Surrogate-model predictions

- Fm-3m NaBr(100) on R3m Sb2TeSe2(0001): ML-r2SCAN+rVV10 work of separation W_sep 0.22 J m⁻²
- C2/m As2Te3(100) on P63/mmc TlInS2(0001): ML-r2SCAN+rVV10 work of separation W_sep 0.22 J m⁻²
- Ca(111) deposited on TaN(10−11) (ε-TaN structure): ML-r2SCAN+rVV10 (remark: this method has passed no lab check, and failed one on pairs that react) work of separation W_sep 2.28 J m⁻²
- film of AlTi4N3(0001) on Sr3BiN(100): ML-r2SCAN+rVV10 (remark: this method failed a lab check: work of separation) work of separation W_sep 1.97 J m⁻²
- P-3m1 NiTe2(0001) on Fm-3m Rb2TeCl6(110): ML-r2SCAN+rVV10 (remark: this method failed a lab check: work of separation) work of separation W_sep 0.15 J m⁻²
- film of Xe(111) on ZnTe(111)B: ML-r2SCAN+rVV10 work of separation W_sep 0.17 J m⁻²
- P42/mnm Ti2N(110) on P63/mmc GaS(0001): ML-r2SCAN+rVV10 (remark: this method failed a lab check: work of separation) work of separation W_sep 2.55 J m⁻²
- film of Y3Ge4(001) on SrSn(001): ML-r2SCAN+rVV10 work of separation W_sep 0.98 J m⁻²
- film of CuAl(001) on RbAu(110): ML-r2SCAN+rVV10 (remark: this method failed a lab check: work of separation) work of separation W_sep 1.39 J m⁻²
- film of Hf3AlN(001) on La2GeI2(0001): ML-r2SCAN+rVV10 (remark: this method failed a lab check: work of separation) work of separation W_sep 0.68 J m⁻²
- film of VFeSb(110) on BiInO3(010): ML-r2SCAN+rVV10 work of separation W_sep 2.58 J m⁻²
- film of Hf3Al3C5(0001) on Pt(111): ML-r2SCAN+rVV10 work of separation W_sep 5.07 J m⁻²
- film of InAs(100) on TcP3(100): ML-r2SCAN+rVV10 work of separation W_sep 1.42 J m⁻²
- film of Au(111) on SrF2(110): ML-r2SCAN+rVV10 (remark: this method failed a lab check: work of separation) work of separation W_sep 0.46 J m⁻²
- film of MoB(001) on body-centered cubic W(111): ML-r2SCAN+rVV10 work of separation W_sep 4.78 J m⁻²
- Pm-3m ScPd3(110) on Fm-3m Ir(100): ML-r2SCAN+rVV10 work of separation W_sep 4.39 J m⁻²
- film of MoB2(10-11) on TiSi2(021) [Cmcm]: ML-r2SCAN+rVV10 work of separation W_sep 3.65 J m⁻²
- film of PdCoO2(0001) on AcOCl(001): ML-r2SCAN+rVV10 (remark: this method failed a lab check: work of separation) work of separation W_sep 1.23 J m⁻²
- film of GeSe(001) on ScPdSb(110): ML-r2SCAN+rVV10 work of separation W_sep 1.17 J m⁻²
- P4/nmm LaCuOSe(101) on I41/amd Mg2NF(100): ML-r2SCAN+rVV10 work of separation W_sep 1.18 J m⁻²
- film of body-centered cubic W(100) on BaGeF6(10-10): ML-r2SCAN+rVV10 (remark: this method failed a lab check: work of separation) work of separation W_sep 1.03 J m⁻²
- Cmcm YGe(010) on Pn-3m Ag2O(110): ML-r2SCAN+rVV10 (remark: this method failed a lab check: work of separation) work of separation W_sep 3.82 J m⁻²
- film of BaO(100) on TlCl(100): ML-r2SCAN+rVV10 work of separation W_sep 0.36 J m⁻²
- film of DyCl3(021) on NaLuS2(0001): ML-r2SCAN+rVV10 work of separation W_sep 0.39 J m⁻²
- film of Nb5Ge3(110) on HfMo2(110): ML-r2SCAN+rVV10 work of separation W_sep 5.01 J m⁻²
- Tl(0001) deposited on VB(111) (CrB structure): ML-r2SCAN+rVV10 (remark: this method has passed no lab check, and failed one on pairs that react) work of separation W_sep 1.6 J m⁻²
- film of rock-salt NbN(100) on WSi2(001): ML-r2SCAN+rVV10 work of separation W_sep 3.64 J m⁻²
- P4/mmm TiAl(101) on Pm-3m SrMg(110): ML-r2SCAN+rVV10 work of separation W_sep 1.83 J m⁻²
- film of Pd(100) on Zr3Ge(100): ML-r2SCAN+rVV10 work of separation W_sep 4.72 J m⁻²
- film of Pd7Se4(010) on NiGe(101): ML-r2SCAN+rVV10 work of separation W_sep 2.42 J m⁻²
- film of HoS(100) on BaSrTi2O6(110) [perovskite (100)]: ML-r2SCAN+rVV10 (remark: this method failed a lab check: work of separation) work of separation W_sep 2.63 J m⁻²
- film of Ta(110) on Dy2O2Te(101): ML-r2SCAN+rVV10 (remark: this method failed a lab check: work of separation) work of separation W_sep 1.95 J m⁻²